Estimates, from a fitted model

For each compound: ML-estimated thermal conductivity k [W/m·K]; ML-estimated Debye temperature θ_D [K]; ML-estimated average volume per atom [Å³ per atom]
Li$_{1.84}$Na$_{0.16}$Se is 3.38, 370, 18.32
GdO$_3$Pr is 2.11, 390, 15.10
Si$_{0.72}$Ge$_{0.28}$C is 132, 960, 10.80
Os$_6$P$_4$Yb is 11.2, 320, 14.28
dipotassium diselenide (KSe) (I4/mcm) is 1.12, 190, 35.2
Mg$_3$Sn$_2$Te$_6$ is 0.97, 180, 30.6
Nd6CoTe10 is 0.76, 200, 29.6
Br$_6$K$_4$Pb is 0.50, 140, 35.0
Cs$_2$TeCl$_{5.52}$Br$_{0.48}$ is 0.417, 140, 32.2
CdRbSbSe$_3$ is 0.53, 150, 30.8
GdNaO$_8$S$_2$ is 2.74, 400, 12.42
Pb$_{0.94}$Ge$_{0.06}$O is 1.47, 180, 19.09
CaHg0.94Ni0.06F4 is 1.56, 270, 13.73
BaBiFS$_3$Sr (P4/nmm) is 0.79, 230, 25.3
Se$_4$Sn$_5$ is 0.98, 190, 27.1
manganese tellurite (MnTeO$_3$) is 1.68, 310, 14.67